Ga_Zn in InZn₃AgS₅ [P1] was studied in ML-HSE06 (remark: further charges may be stable), where its (+1/0) level relative to the valence band maximum equals 2.40 eV. Within ML-r2SCAN with HSE06 band edges, As_Ga in Ga₅As₃Se₃ [Pmm2] (remark: further charges may be stable) is found to have a (+1/0) level relative to the valence band maximum of 0.61 eV. Within ML-r2SCAN with HSE06 band edges, N on O's site in SnCeO4 [I41md] (remark: further charges may be stable) is found to have a (+1/0) level relative to the valence band maximum of 0.96 eV. Ni_Zn in MoZn₈Te₇O₃₂ [C2] was studied in ML-r2SCAN with HSE06 band edges (remark: further charges may be stable), where its (+1/0) level relative to the valence band maximum equals 1.26 eV. Within ML-HSE06, Ga_Al in AlGaSr₂Te₅ [Cmc2₁] (remark: further charges may be stable) is found to have a (+1/0) level relative to the valence band maximum of 0.01 eV. Within ML-HSE06, V_Ta in half-Heusler RuTaSb (remark: further charges may be stable) is found to have a (+1/0) level relative to the valence band maximum of 0.70 eV. Tb on Fe's site in Li3FeN2 [Ibam] was studied in ML-r2SCAN with HSE06 band edges (remark: further charges may be stable; 4f levels left out), where its (+1/0) level relative to the valence band maximum equals 0.51 eV. Within ML-r2SCAN+rVV10 with HSE06 band edges, Tb substituting for Sn in SnS₂ [R-3m, No. 166] (remark: further charges may be stable; 4f levels left out) is found to have a (+1/0) level relative to the valence band maximum of 0.31 eV. Within ML-r2SCAN+rVV10 with HSE06 band edges, F_Te in NbCu₃Te₄ [P4̄3m] (remark: further charges may be stable) is found to have a (+1/0) level relative to the valence band maximum of 1.04 eV. Within ML-r2SCAN+rVV10 with HSE06 band edges, Fᵢ in NiZn₂C₃F₉ [P2₁/c] (remark: further charges may be stable) is found to have a (+1/0) level relative to the valence band maximum of 0.66 eV. Bi_Ga in GaBiS₃ [P2₁/m] was studied in ML-HSE06 (remark: further charges may be stable), where its (+1/0) level relative to the valence band maximum equals 0.34 eV. Hᵢ in Y₂SbO₅ [P2₁] was studied in ML-DD-RSH-CAM (remark: further charges may be stable), where its (+1/0) level relative to the valence band maximum equals 2.81 eV. Within ML-r2SCAN with HSE06 band edges, Caᵢ in Cd₄Zn₃Ca₃BaO₁₁ [P4̄3m] (remark: further charges may be stable) is found to have a (+1/0) level relative to the valence band maximum of 2.30 eV. Within ML-DD-RSH-CAM, V_O in AgNa₃O₂ [Ibam] (remark: further charges may be stable) is found to have a (+1/0) level relative to the valence band maximum of 1.71 eV. Within ML-DD-RSH-CAM, a substitutional Re impurity at the Se site in SbAsSe₂S [P2₁/c, No. 14] (remark: further charges may be stable) is found to have a (+1/0) level relative to the valence band maximum of 0.87 eV. Within ML-DD-RSH-CAM, F on O's site in CaP2O6 [Cc] (remark: further charges may be stable) is found to have a (+1/0) level relative to the valence band maximum of 6.83 eV.